At the ML model of a dielectric-dependent hybrid + spin-orbit coupling level, the β-AlGa0.5In0.5O3–β-AlGaO3 heterointerface, pseudomorphic on β-Al0.5Ga1.5O3(010) (remark: this method failed a lab check) shows an electron barrier from β-AlIn0.5Ga0.5O3 into β-AlGaO3 of 1.16 eV. According to an ML model of the study of adsorption in HSE06+D4 (starting from r2SCAN's structures), the (110) surface of Ta3P (P42/nbc) has a H* adsorption energy ΔE_ads (hybrid DFT, HSE06+D4) of -1.20 eV. At the ML-r2SCAN+rVV10 level, the ZrN(100)/GaTe monolayer junction shows a work of separation without relaxation of 1.00 J/m^2. According to ML-r2SCAN, orthorhombic Ca3Cr5CoNi9Pt12 (Amm2, No. 38) has a formation energy per atom of -0.35 eV/atom. According to an ML model of a dielectric-dependent hybrid + spin-orbit coupling, the BiY0.25Al0.75O3–BaTi0.75Zr0.25O3 heterointerface, pseudomorphic on KNbO3(001) (remark: this method failed a lab check) has an electron barrier from BiAl0.75Y0.25O3 into BaZr0.25Ti0.75O3 of -0.30 eV. At the ML-HSE06 level, AgIn5Te8 (P-42m) shows a predicted band gap of 1.07 eV. At the ML-HSE06 level, triclinic Sr10LaBi9O30 (P-1, No. 2) shows a predicted band gap of 0.83 eV. At the ML-r2SCAN with HSE06 band edges level, Ti2Ga on ZnO(10-10) (remark: this method failed a lab check) shows a Schottky barrier to the conduction band of -0.28 eV. At the ML-r2SCAN+rVV10 level, amorphous Ag19Ge10Si23Te48 (remark: a learned potential made the glass) shows a mass density (ρ) of 5.58 g cm⁻³. At the ML-RPBE level, the (110) face of tetragonal SiNb4Fe4 (I4/m, No. 87) shows an E_ads(O) from RPBE of -1.72 eV. According to ML-r2SCAN, tetragonal Li2InGaSe4 (I-4, No. 82) has a predicted band gap of 2.41 eV. At the ML-r2SCAN+rVV10 with HSE06 band edges level, triclinic In4Sn3O12(001)/cubic Ba2MgWO6(111) shows a hole barrier from In4Sn3O12 into Ba2MgWO6 of -0.95 eV. According to ML-r2SCAN with HSE06 band edges, a Nb3Sn contact to AlGaN2(000-1) (remark: this method failed a lab check) has a Schottky barrier to the conduction band of 1.73 eV. At the ML-r2SCAN+rVV10 level, the (10-1) surface of Ca9Bi2Te6 (P21/c) shows an E_vac − E_VBM of 4.08 eV. According to ML-HSE06 + spin-orbit coupling, the GaAs–In0.75Al0.25As0.8125P0.1875 heterointerface, pseudomorphic on GaAs(110) (remark: this method failed a lab check) has an electron barrier from GaAs into In0.75Al0.25As0.8125P0.1875 of -0.15 eV. At the ML-r2SCAN with HSE06 band edges level, O vacancy in Ca2PdO4 (Cc) (in the growth that favours it most) (remark: further charges may be stable) shows a formation energy (E_F = E_g/2) of 1.31 eV.